Output of a DFT surrogate for real and hypothetical materials:

Crystal	Symmetry	Functional	Refractive index at a wavelength of 589 nm
CsSrUSe3	#63	ML-r2SCAN+rVV10 shifted to the HSE06 gap	2.1